Estimates for ideal, clean interfaces

Crystal; Method; Remark; Work of separation [J/m2]
P42/mnm IrO2(100) on Pm-3m HfRu(111); estimated r2SCAN+rVV10; -; 4.8
cubic NiMnSb (100)/cubic YMg (110); estimated r2SCAN+rVV10; -; 2.81
P63/mmc Ti2GaC(0001) on I4/mcm Mo2B(101); estimated r2SCAN+rVV10; -; 4.83
hexagonal Ta4AlC3 (0001)/tetragonal NbPd3 (001); estimated r2SCAN+rVV10; -; 5.24
cubic Pb (111)/cubic ScAl3 (100); estimated r2SCAN+rVV10; -; 1.48
Zr(0001) on W2B(101) (CuAl2 structure); estimated r2SCAN+rVV10; this method has passed no lab check, and failed one on pairs that react; 5.18
P63mc ZnO(11-20) on Pbcm CaNb2O4(010); estimated r2SCAN+rVV10; -; 1.81
cubic CoAl (110)/cubic ScPd3 (110); estimated r2SCAN+rVV10; -; 3.94
Pa-3 CuS2(100) on P63/mmc V2AlC(0001); estimated r2SCAN+rVV10; -; 4.94
cubic SrF2 (111)/cubic BaTe (100); estimated r2SCAN+rVV10; -; 0.38
tetragonal Ga2AsP (100) [zincblende (110)]/rhombohedral KLaO2 (10-14); estimated r2SCAN+rVV10; -; 0.7
cubic SrMg (110)/cubic RuAl (111); estimated r2SCAN+rVV10; -; 2.9
tetragonal W5Si3 (101)/cubic TbZn (110); estimated r2SCAN+rVV10; -; 3.37
cubic YIr2 (100)/orthorhombic Ru2Si (010); estimated r2SCAN+rVV10; -; 3.9
orthorhombic CaPtO3 (001)/cubic BeS (100); estimated r2SCAN+rVV10; -; 1.81
tetragonal Pt2Si (101)/tetragonal TiAl (101); estimated r2SCAN+rVV10; -; 3.41
cubic Pt (111)/tetragonal AgTaF6 (001); estimated r2SCAN+rVV10; this method failed a lab check: work of separation; 0.89
cubic YZn (100)/rhombohedral LaAlO3 (0001); estimated r2SCAN+rVV10; this method failed a lab check: work of separation; 1.42
hexagonal Ru (0001)/cubic Mo3Ge (111); estimated r2SCAN+rVV10; -; 4.68
hexagonal Zr (0001)/tetragonal Hf2Si (101); estimated r2SCAN+rVV10; -; 3.53
rhombohedral Bi (01-12)/orthorhombic Ni2Si (100); estimated r2SCAN+rVV10; -; 2.02
cubic MgSe2 (110)/cubic LaAlO3 (110); estimated r2SCAN+rVV10; -; 1.04
Fd-3m LaRu2(100) on I4/mmm In(110); estimated r2SCAN+rVV10; -; 2.38
hexagonal YSi2 (11-20)/W (111) (Im-3m); estimated r2SCAN+rVV10; -; 3.54